Estimates for ideal, clean interfaces

Tm(0001) on a ScRh3(111) substrate
functional: ML-estimated r²SCAN+rVV10
work of separation: 3.98 J/m²

t-ZrO2(101) on a ZnCl2(100) substrate
functional: ML-estimated r²SCAN+rVV10
work of separation: 0.97 J/m²

ThGe(100) on a Si(100) substrate
functional: ML-estimated r²SCAN+rVV10
remark: this method failed a lab check: work of separation
work of separation: 1.78 J/m²

Mo(110) on a Ta3S2(010) substrate
functional: ML-estimated r²SCAN+rVV10
work of separation: 2.12 J/m²

Cu2ZnSiTe4(110) on a RbNdS2(10-14) substrate
functional: ML-estimated r²SCAN+rVV10
work of separation: 0.46 J/m²

Au2O3(100) on a hexagonal MoS2(0001) substrate
functional: ML-estimated r²SCAN+rVV10
work of separation: 0.46 J/m²

TaC(100) on a Sb2Te3(0001) substrate
functional: ML-estimated r²SCAN+rVV10
remark: this method failed a lab check: work of separation
work of separation: 0.69 J/m²

TaN(11-20) (P-6m2) on a Nb5N6(0001) substrate
functional: ML-estimated r²SCAN+rVV10
work of separation: 2.63 J/m²

LaN(100) on a rhombohedral Al2O3(11-23) substrate
functional: ML-estimated r²SCAN+rVV10
work of separation: 2.2 J/m²

SnO(001) on a ZnGeN2(010) substrate
functional: ML-estimated r²SCAN+rVV10
work of separation: 0.92 J/m²

Pbcn Mo2C(101) on Fm-3m DyH2(111)
functional: ML-estimated r²SCAN+rVV10
work of separation: 2.83 J/m²

Fe(100) on a BiOF(001) substrate
functional: ML-estimated r²SCAN+rVV10
remark: this method failed a lab check: work of separation
work of separation: 0.89 J/m²